Estimates for ideal, clean interfaces

We ran estimated r²SCAN+rVV10 on hexagonal Tl (0001)/hexagonal LaGa₂ (10-12) and found that its interfacial work of separation is 1.43 J m-2.

When orthorhombic MoP₂ (021)/hexagonal Sr (0001) is calculated with estimated r²SCAN+rVV10, the interfacial work of separation is 1.95 J m-2.

When hexagonal Ti₂AlC (0001)/monoclinic CuAl (10-1) is calculated with estimated r²SCAN+rVV10, the interfacial work of separation is 3.64 J m-2.

When hexagonal TiB₂ (10-11)/monoclinic Ni₃Sn₄ (100) is calculated with estimated r²SCAN+rVV10, the interfacial work of separation is 3.28 J m-2.

We ran estimated r²SCAN+rVV10 on orthorhombic CsS (010)/cubic Li₂S (111) and found that its interfacial work of separation is 0.26 J m-2.

We ran estimated r²SCAN+rVV10 on P63/mmc ZrNi3(0001) on Im-3m Ta(110) and found that its interfacial work of separation is 4.62 J m-2.

We ran estimated r²SCAN+rVV10 on Pm-3m K3AuO(100) on I4/mmm BaO2(110) and found that its interfacial work of separation is 0.3 J m-2.

When W (110) [Im-3m]/orthorhombic LaAsTe (101) is calculated with estimated r²SCAN+rVV10 (remark: this method failed a lab check: work of separation), the interfacial work of separation is 1.92 J m-2.

When cubic Nb₃Al₂C (110)/cubic BeTe (110) is calculated with estimated r²SCAN+rVV10 (remark: this method failed a lab check: work of separation), the interfacial work of separation is 1.55 J m-2.

When Ca-terminated CaZrO₃ (010) with a Cd (0001) overlayer is calculated with estimated r²SCAN+rVV10 (remark: this method failed a lab check: a work of adhesion's change between two substrates), the interfacial work of separation is 0.71 J m-2.

We ran estimated r²SCAN+rVV10 on OsO₂ (110) with an Al₃Sc (111) overlayer (remark: this method has passed no lab check, and failed one on pairs that react) and found that its interfacial work of separation is 3.47 J m-2.

When trigonal Ag₂F (01-11)/cubic Pb (111) is calculated with estimated r²SCAN+rVV10, the interfacial work of separation is 1.13 J m-2.

When P-6m2 WC(10-10) on P42/mnm TiO2(100) is calculated with estimated r²SCAN+rVV10 (remark: this method failed a lab check: work of separation), the interfacial work of separation is 0.77 J m-2.

When hexagonal Be (10-10)/hexagonal ThNi₂ (10-10) is calculated with estimated r²SCAN+rVV10, the interfacial work of separation is 4.44 J m-2.

We ran estimated r²SCAN+rVV10 on hexagonal Lu (0001)/hexagonal Ni₃N (11-21) and found that its interfacial work of separation is 4.58 J m-2.

We ran estimated r²SCAN+rVV10 on Pm-3m HoRh(110) on I4/mmm TaNi2(112) and found that its interfacial work of separation is 3.48 J m-2.